Estimates for ideal, clean interfaces

- CsCl-type VTc (100)/trigonal SnSe$_{2}$ (0001) interface: surrogate r²SCAN+rVV10 (remark: this method failed a lab check: work of separation) work of separation 3.72 J/m²
- P4/mcc NbTe4(100) on P63/mmc Co(10-10): surrogate r²SCAN+rVV10 work of separation 1.57 J/m²
- hexagonal C (0001)/B2 HoHg (100) interface: surrogate r²SCAN+rVV10 work of separation 1.4 J/m²
- tetragonal FeGa$_{3}$ (001)/rhombohedral CuGaO$_{2}$ (01-12) interface: surrogate r²SCAN+rVV10 work of separation 1.16 J/m²
- rhombohedral HgIn (10-14)/α-Al (110) interface: surrogate r²SCAN+rVV10 work of separation 1.32 J/m²
- cubic Yb (111)/rhombohedral RbDyS$_{2}$ (10-14) interface: surrogate r²SCAN+rVV10 (remark: this method failed a lab check: work of separation) work of separation 1.21 J/m²
- tetragonal MnIr (101)/tetragonal NbAs (101) interface: surrogate r²SCAN+rVV10 work of separation 3.25 J/m²
- Fm-3m LaN(100) on Fm-3m Na2Te(111): surrogate r²SCAN+rVV10 work of separation 0.38 J/m²